Surrogate-model predictions

At the ML-predicted HSE06 level, a substitutional vanadium impurity at the silicon site complexed with a nickel interstitial defect in 4H-carborundum shows an association energy for (vanadium_Si–Ni_i)^+2 from vanadium_Si^+1 + Ni_i^+1 (isolated defects minus complex) of 0.15 eV.
According to ML-predicted HSE06, gallium in place of one aluminum atom paired with nitrogen on the oxygen site in theta-Al2O3 in C2/m has a binding energy (positive if they attract) (Ga_Al(0) + N_O(-1) → Ga_Al–N_O(-1)) of 0.17 eV.
According to ML-estimated HSE06, a single Cr interstitial immediately neighbouring the Cd_Ga substitutional defect in wurtzite GaN in P63mc has a binding energy (positive if they attract) (Fermi level at the conduction band's bottom) of 0.51 eV.
At the ML-estimated HSE06 level, Hf substituting for B and Mo occupying one B site side by side in cubic BN shows a charge-neutral pair binding energy of 2 eV.
At the surrogate HSE06 level, a nearest-neighbor pair of interstitial O and an extra, interstitial Cu atom in monoclinic HfO2 in P21/c shows a complex binding energy for total charge -1 of 0.92 eV.
According to estimated HSE06 hybrid DFT, Li in an interstitial position adjacent to vanadium in an interstitial position in diamond cubic silicon has a pair binding energy for Li_i⁺ + vanadium_i⁺ -> (Li_i–vanadium_i)²⁺ (positive = bound) of -0.05 eV.
At the ML-HSE06 level, the Ag_Al substitutional defect and the Cl_i defect side by side in wurtzite AlN shows a binding energy of the pair in charge state 0 of 1.31 eV.